Estimates, from a fitted model

Columns: ML-estimated band gap E_g [electron-volts]; ML-estimated modulus of rigidity [gigapascals]
K$_{0.7}$Na$_{0.3}$FeSe$_2$O$_6$ is 2.54, 21.3
CaO$_{11}$P$_4$ is 7.65, 28.1
Rb$_{2.96}$Ag$_{0.04}$CrO$_8$ is 1.95, 10.5
Bi$_4$O$_{12}$Zr$_3$ is 3.13, 53
GaGe3Ag5Te6Se4 is 0.57, 12.6
Zn$_{0.95}$Cd$_{0.05}$P$_2$ is 2.05, 38.7
Nb$_{0.56}$Hf$_{0.44}$N$_{0.5}$O$_{1.5}$ is 2.17, 101
Cu2ZnPbS0.88Se3.12 is 0.96, 21.8
Cs$_{2.1}$K$_{0.9}$FeSe$_3$ is 1.51, 7.6
NaCl$_{0.85}$Br$_{0.15}$ is 7.78, 13.9
CdCl$_2$F$_6$Na$_6$ is 6.50, 21.3
O$_6$S$_2$W is 3.29, 14.9
Pnnm K$_{1.6}$Dy$_2$Cu$_{2.4}$Se$_5$ is 1.70, 23.8
Cs2CaTe2 is 3.45, 6.0
Li$_{0.2}$Zn$_{1.04}$Ga$_{0.8}$Ge$_{0.96}$N$_3$ is 3.07, 92
B$_{19}$K$_5$S$_{31}$ is 3.30, 12.6
KTe$_{0.8064}$O$_{0.0336}$Cl$_3$ is 2.42, 7.0
Gd$_2$Se$_2$Te is 1.62, 25.9
Fddd CuNa$_2$S$_4$V is 1.73, 11.3
CdCoO$_6$Sr$_2$ is 1.32, 39.2
As$_2$BiO$_8$Tm is 3.72, 50
FeGa$_2$ is 0.34, 63
Cs$_3$S$_8$Sb$_2$Sm is 2.24, 9.5
Cl$_3$LaO$_2$S is 5.38, 12.1
Ba$_6$Ga$_6$Se$_{16}$Sr is 2.46, 18.6
Ge$_9$In$_3$Na$_3$Se$_{21}$Te is 2.04, 12.4
IrO$_3$Os is 0.65, 86
P63mc RbAu(SeO3)2 is 3.07, 13.7
S$_4$SiZn$_2$ is 3.70, 28.1
ZrSe$_{0.3}$S$_{1.7}$ is 1.56, 26.0
Ba3Pr0.03Ho1.97P4S16 is 3.30, 17.2
Zn$_{0.9}$Mg$_{0.1}$Te is 2.37, 21.6